Surrogate-model predictions

At the surrogate HSE06 level, a vacancy on the Hf site beside substitutional In on the Hf sublattice in monoclinic HfO2 shows a defect-pair binding energy for In_Hf(-1) + v_Hf(-4) → In_Hf–v_Hf(-5) of -0.66 eV.
At the ML-estimated HSE06 level, a K_i interstitial beside the oxygen vacancy in theta-Al2O3 (C2/m) shows a binding energy of the complex formed via v_O(0) + K_i(+1) → v_O–K_i(+1) of 0.56 eV.
At the ML-estimated HSE06 level, Be on Si's site next to P on Si's site in 3C-SiC (F-43m) shows a binding energy (positive if they attract) (Be_Si(-1) + P_Si(+1) → Be_Si–P_Si(0)) of 0.57 eV.
At the estimated HSE06 level, substitutional Fe on the Si site directly beside N at a site normally held by O in α-quartz SiO2 shows a binding energy (positive if they attract) (Fe_Si(+1) + N_O(+1) → Fe_Si–N_O(+2)) of 1.12 eV.
At the ML-estimated HSE06 level, the complex formed by a vanadium interstitial defect and a missing zirconium atom in m-O2Zr shows a pair binding energy (Fermi level at the host's own trapped hole's level, positive = bound) of 1.93 eV.
At the ML-HSE06 level, Sn on Ge's site next to interstitial Cr in germanium shows a complex binding energy, Sn_Ge(0) + Cr_i(+1) → Sn_Ge–Cr_i(+1) of 0.08 eV.
According to ML-predicted HSE06, the 1NN complex of an extra Fe atom between lattice sites with a single Cu interstitial in rock-salt MgO has a binding energy with pair and constituents neutral of 0.7 eV.
According to ML-estimated HSE06, Sr substituting for Y beside Si replacing an Y atom in bixbyite Y2O3 has a binding energy (positive if they attract) (between neutral defects) of 4.99 eV.
According to ML-estimated HSE06, an interstitial H atom in the first coordination shell of the Ni_i defect in silicon has a pair binding energy at total charge +1 of 0.26 eV.
According to ML-estimated HSE06, Zn at a site normally held by In and a vacancy on the O sublattice on neighbouring sites in bixbyite In2O3 has a binding energy (positive if they attract) (Fermi level at mid-gap) of 1.44 eV.
At the surrogate HSE06 level, a complex of the C-on-O substitution and a single C atom replacing O at nearest-neighbour separation in hexagonal La2O3 shows a binding energy (positive if they attract) (C_O(-1) + C_O(0) → C_O–C_O(-1)) of 2.71 eV.
According to estimated HSE06, Ga on Ge's site next to vanadium (V, which isn't a vacancy) on Ge's site in zinc-blende SiGe (F-43m) (an ordered alloy) has a binding energy of the complex (isolated defects minus complex) for Ga_Ge[-] + vanadium_Ge[+] → (Ga_Ge-vanadium_Ge)[0] of 0.33 eV.
At the ML-predicted HSE06 level, the nearest-neighbour configuration of Ta at a site normally held by Si and the N monovacancy in beta-Si3N4 shows a stabilization energy of the pair in Ta_Si(-1) + v_N(-1) → Ta_Si–v_N(-2) of 3.44 eV.
According to ML-estimated HSE06, Nb at a site normally held by Ge next to Mo at a site normally held by Ge in alpha-quartz GeO2 (P3121) has a charge-conserving binding energy for Mo_Ge(+1) + Nb_Ge(+1) → Mo_Ge–Nb_Ge(+2) of -0.33 eV.
At the ML-estimated HSE06 level, the As_i defect with an interstitial Li atom as its nearest neighbour in zinc-blende GaAs shows a pair binding energy at total charge +2 of -0.04 eV.
According to ML-predicted HSE06, a nearest-neighbor pair of Si at a Sr site and Li in place of one Sr atom in tetragonal SrTiO3 (I4/mcm) has an energy released by the reaction Li_Sr(0) + Si_Sr(+2) → Li_Sr–Si_Sr(+2) of 0.23 eV.